Machine-learning estimates, not calculations

[ML-estimated r²SCAN+rVV10] Co(0001) [P6_3/mmc] on an YPd3(100) [Pm-3m] substrate: work of separation = 3.2 J/m²
[ML-estimated r²SCAN+rVV10] Pt3Te4(0001) [R-3m] on a Pd7Se4(010) [P2_12_12] substrate: work of separation = 1.3 J/m²
[ML-estimated r²SCAN+rVV10] Sr(0001) [P6_3/mmc] on a TaSi2(0001) [P6_422] substrate: work of separation = 2 J/m²
[ML-estimated r²SCAN+rVV10] Fe4N(111) [Pm-3m] on a V5Si3(101) [I4/mcm] substrate: work of separation = 5 J/m²
[ML-estimated r²SCAN+rVV10] PtGe(001) [Pnma] on a NdS(100) [Fm-3m] substrate: work of separation = 1.6 J/m²
[ML-estimated r²SCAN+rVV10] Co2Si(100) [Pnma] on a TaS3(10-1) [P2_1/m] substrate: work of separation = 2 J/m²
[ML-estimated r²SCAN+rVV10] Ta(110) on B-ended YB2(0001) (aluminium diboride structure) (remark: this method has passed no lab check, and failed one on pairs that react): work of separation = 6.9 J/m²
[ML-estimated r²SCAN+rVV10] Fm-3m CoSi2(110) on Fd-3m ZrW2(111): work of separation = 4.6 J/m²
[ML-estimated r²SCAN+rVV10] NbAs(001) [I4_1md] on a LiBr(100) [Fm-3m] substrate (remark: this method failed a lab check: work of separation): work of separation = 0.9 J/m²
[ML-estimated r²SCAN+rVV10] FeAl3Si2(100) [Pbcn] on a PdAs2(100) [Pa-3] substrate: work of separation = 1.7 J/m²
[ML-estimated r²SCAN+rVV10] Pt3Sn(111) bonded to NaTaO3(001) (orthorhombic perovskite type) (remark: this method failed a lab check: a work of adhesion's change between two substrates): work of separation = 0.8 J/m²
[ML-estimated r²SCAN+rVV10] ErMg(100) [Pm-3m] on an Ir2P(110) [Fm-3m] substrate: work of separation = 4.2 J/m²
[ML-estimated r²SCAN+rVV10] I-43d Cu15Si4(110) on Pm-3n Mo3Si(110): work of separation = 4.7 J/m²
[ML-estimated r²SCAN+rVV10] ZrCl2(0001) [R3m] on an InF3(0001) [R-3c] substrate: work of separation = 0.3 J/m²
[ML-estimated r²SCAN+rVV10] NiGe(001) [Pnma] on a MoO2(100) [P4_2/mnm] substrate: work of separation = 1.3 J/m²
[ML-estimated r²SCAN+rVV10] P-6m2 ZrTe(10-11) on R-3m PdCoO2(01-15): work of separation = 3.7 J/m²